| Compound | Space group | Functional | Formation energy from the elements [eV/atom] |
|---|---|---|---|
| HgSi32C32 | P-3m1 | ML-r2SCAN+rVV10 | -0.22 |